README: all listed values are machine-learned estimates of what the stated method would give and should not be cited as calculations or measurements. Some random noise has been added.

Turning to the Au(111)/TaSi2(11-21) (C40 structure) junction incorporating 1.3e15 B atoms per square centimetre (remark: this method has passed no lab check, and failed one on pairs that react), the ML-predicted r2SCAN+rVV10 relaxed work of separation (impurity left on the energetically preferred surface) amounts to about 1.7 J/m2.
In the ML-predicted HSE06 description of C on the P sublattice next to Sb substituting for P in GaP (F-43m), the defect binding energy (pair and separate parts all uncharged, positive means bound) is 0.5 eV.
Applied to a single Hf interstitial at the junction of Au and Ge(111) (remark: an idealized interface), ML-predicted r2SCAN gives the bulk-to-interface transfer energy (dopant energy at the best interface site minus that in the semiconductor) as about -2.37 eV.
Within ML-predicted r2SCAN+rVV10, the relaxed work of separation for CuZn(110) on CoSi(110) (FeSi structure) with F at 0.56 monolayer coverage trapped beneath the film (remark: this method has passed no lab check, and failed one on pairs that react) comes to 0.6 J/m2.
The short answer is that the ML-predicted r2SCAN interfacial segregation energy for Sb occupying one Ge site at the plane of contact between C49-TiSi2 (C49) and Ge(110) (remark: an idealized interface) is about -1.5 eV.
Next is a single Sb atom replacing Si at the interface of Ta (bcc) on Si(001) (remark: an idealized interface), where ML-predicted r2SCAN puts the dopant segregation energy at about -1.0 eV.
